ML estimates for real and hypothetical materials (not first-principles results):

With ML-r²SCAN, we obtain for the (Cu_Ni + Ni_Cu) defect complex in Ni2WCu (Fm-3m) (charge: 0) a total energy change on exchanging the positions of two nearby atoms of 0.00 eV.
With ML-r2SCAN on a learned potential's paths, we obtain for Ta diffusing interstitially in Sc6Ta3AlRh4 (Pm-3n) (path: the easiest) a diffusion barrier of 0.74 eV.
With ML-HSE, we obtain for Ge28As11Sb4S57 glass (remark: a learned potential made the glass) an estimated gap without tail states of 2.63 eV.
Calculations on the (110) YTaCo2Sb2 surface (Pmn21) (from the bulk band edges) with ML-HSE yield an ionization potential (IP) of 4.23 eV.